RbMgAlP<sub>2</sub> in P2<sub>1</sub>/c, monoclinic, barium incorporated on the rubidium sublattice, under the most favorable growth conditions for the defect by ML-r²SCAN with HSE06 band edges (remark: further charges may be stable) → formation energy E<sub>f</sub> of the defect with charge 0 for a Fermi level at the top of the valence band 1.11 eV
Ba<sub>2</sub>Ge in Pnma, orthorhombic, magnesium incorporated on the barium sublattice, under the most favorable growth conditions for the defect by ML-r²SCAN with HSE06 band edges (remark: further charges may be stable) → formation energy E<sub>f</sub> of the defect with charge 0 for a Fermi level at the top of the valence band 0.47 eV
IrSb<sub>2</sub> in P2<sub>1</sub>/c, monoclinic, tin incorporated on the antimony sublattice, under the most favorable growth conditions for the defect by ML-r²SCAN with HSE06 band edges (remark: further charges may be stable) → formation energy E<sub>f</sub> of the defect with charge 0 for a Fermi level at the top of the valence band 0.42 eV
K<sub>3</sub>NbSe<sub>4</sub> in Pnma, orthorhombic, hydrogen interstitial, under the most favorable growth conditions for the defect by ML-r²SCAN+rVV10 with HSE06 band edges (remark: further charges may be stable) → formation energy E<sub>f</sub> of the defect with charge 0 for a Fermi level at the top of the valence band 2.06 eV
BaBi<sub>2</sub>O<sub>4</sub> in C2/m, monoclinic, bromine incorporated on the oxygen sublattice, under the most favorable growth conditions for the defect by ML-r²SCAN+rVV10 with HSE06 band edges (remark: further charges may be stable) → formation energy E<sub>f</sub> of the defect with charge 0 for a Fermi level at the top of the valence band 2.76 eV
NaCaSiO3(OH) in P21, Cl on O's site, in the growth that favours it most by ML-r²SCAN with HSE06 band edges (remark: further charges may be stable) → formation energy E<sub>f</sub> of the defect with charge 0 for a Fermi level at the top of the valence band 4.74 eV
YF<sub>3</sub> in P6<sub>3</sub>/m, hexagonal, gallium incorporated on the yttrium sublattice, under the most favorable growth conditions for the defect by ML-r²SCAN with HSE06 band edges (remark: further charges may be stable) → formation energy E<sub>f</sub> of the defect with charge 0 for a Fermi level at the top of the valence band 1.12 eV
MgB<sub>9</sub>N in R-3m, rhombohedral, carbon incorporated on the nitrogen sublattice, under the most favorable growth conditions for the defect by ML-r²SCAN with HSE06 band edges (remark: further charges may be stable) → formation energy E<sub>f</sub> of the defect with charge 0 for a Fermi level at the top of the valence band 0.35 eV
LaGa<sub>3</sub>P<sub>4</sub> in P-43m, cubic, lanthanum antisite on the gallium site, under the most favorable growth conditions for the defect by ML-r²SCAN with HSE06 band edges (remark: further charges may be stable) → formation energy E<sub>f</sub> of the defect with charge 0 for a Fermi level at the top of the valence band 2.14 eV
chalcopyrite MgSnSb<sub>2</sub>, oxygen incorporated on the antimony sublattice, under the most favorable growth conditions for the defect by ML-r²SCAN+rVV10 with HSE06 band edges (remark: further charges may be stable) → formation energy E<sub>f</sub> of the defect with charge 0 for a Fermi level at the top of the valence band 3.06 eV
Sr<sub>9</sub>Zr<sub>3</sub>Ga<sub>3</sub>AgTe<sub>5</sub>Se<sub>15</sub> in C2, monoclinic, vacant tellurium site, under the most favorable growth conditions for the defect by ML-r²SCAN+rVV10 with HSE06 band edges (remark: further charges may be stable) → formation energy E<sub>f</sub> of the defect with charge 0 for a Fermi level at the top of the valence band 2.18 eV
MgBe<sub>2</sub>CdTe<sub>4</sub> in I-42m, tetragonal, chromium incorporated on the magnesium sublattice, under the most favorable growth conditions for the defect by ML-r²SCAN+rVV10 with HSE06 band edges (remark: further charges may be stable) → formation energy E<sub>f</sub> of the defect with charge 0 for a Fermi level at the top of the valence band 0.63 eV
HgZn<sub>2</sub>Se<sub>3</sub> in Cc, monoclinic, lanthanum incorporated on the mercury sublattice, under the most favorable growth conditions for the defect by ML-r²SCAN+rVV10 with HSE06 band edges (remark: further charges may be stable) → formation energy E<sub>f</sub> of the defect with charge 0 for a Fermi level at the top of the valence band 2.26 eV
Dy3CuGeSe7 in P63, Ni on Cu's site, in the growth that favours it most by ML-r²SCAN with HSE06 band edges (remark: further charges may be stable) → formation energy E<sub>f</sub> of the defect with charge 0 for a Fermi level at the top of the valence band 0.97 eV
SiS<sub>2</sub> in P2<sub>1</sub>/c, monoclinic, aluminum incorporated on the silicon sublattice, under the most favorable growth conditions for the defect by ML-r²SCAN+rVV10 with HSE06 band edges (remark: further charges may be stable) → formation energy E<sub>f</sub> of the defect with charge 0 for a Fermi level at the top of the valence band 1.22 eV